Surrogate-model predictions for possibly hypothetical materials (not calculations):

α-FeSi2 on Ga2AsSb(001) | ML-r2SCAN | interfacial energy σ 1.73 J m-2